Machine-learning estimates, not calculations

Task: estimate the ML-estimated r²SCAN+rVV10 result for PaAs(100) (Fm-3m) with a B13C2(0001) (R-3m) overlayer.
Answer: interfacial work of separation 2.4 J/m2

Q: What does ML-estimated r²SCAN+rVV10 give for an AgMg(110) coating on niobium monoboride (010) (remark: this method has passed no lab check, and failed one on pairs that react)?
A: The interfacial work of separation is 2.6 J/m2.

Task: estimate the ML-estimated r²SCAN+rVV10 result for hafnium oxide (001) (P42/nmc) with an IrGe(001) (Pnma) overlayer (remark: this method failed a lab check: work of separation).
Answer: interfacial work of separation 0.9 J/m2

Q: What does ML-estimated r²SCAN+rVV10 give for dicalcium silicate (110) (Pnma) with a Cu3Al(100) (Pmmn) overlayer (remark: this method failed a lab check: work of separation)?
A: The interfacial work of separation is 0.6 J/m2.

Task: estimate the ML-estimated r²SCAN+rVV10 result for an AgMg(110) coating on tin dioxide (101) (remark: this method failed a lab check: a work of adhesion's change between two substrates).
Answer: interfacial work of separation 2.6 J/m2

Task: estimate the ML-estimated r²SCAN+rVV10 result for PtIn2(111) (Fm-3m) with a CuAu3(110) (Pm-3m) overlayer.
Answer: interfacial work of separation 2.2 J/m2

Task: estimate the ML-estimated r²SCAN+rVV10 result for nickel(111) (Fm-3m) with a Ta3S2(010) (Aem2) overlayer.
Answer: interfacial work of separation 1.5 J/m2

Q: What does ML-estimated r²SCAN+rVV10 give for P21/m Ir4Si5(001) on Fm-3m Th(111)?
A: The interfacial work of separation is 3.7 J/m2.

Task: estimate the ML-estimated r²SCAN+rVV10 result for silver indium telluride (001) (I-42d) with a niobium monoxide (100) (Pm-3m) overlayer (remark: this method failed a lab check: work of separation).
Answer: interfacial work of separation 2.1 J/m2

Task: estimate the ML-estimated r²SCAN+rVV10 result for lanthanum nitride (100) (Fm-3m) with a Pd7Se2(10-1) (P21/c) overlayer (remark: this method failed a lab check: work of separation).
Answer: interfacial work of separation 1.9 J/m2

Q: What does ML-estimated r²SCAN+rVV10 give for DyNiSb(100) (F-43m) with an yttrium disilicide (10-10) (P6/mmm) overlayer (remark: this method failed a lab check: work of separation)?
A: The interfacial work of separation is 2.2 J/m2.

Task: estimate the ML-estimated r²SCAN+rVV10 result for BaCu2S2(001) (Pnma) with a Zr5Si3(10-11) (P63/mcm) overlayer (remark: this method failed a lab check: work of separation).
Answer: interfacial work of separation 3.3 J/m2